Machine-learning estimates, not calculations

ML-DFT-r2SCAN gives interstitial phosphorus diffusion in cubic cadmium telluride [No. 216] (zinc-blende, q = +5) a migration barrier of 1.69 eV.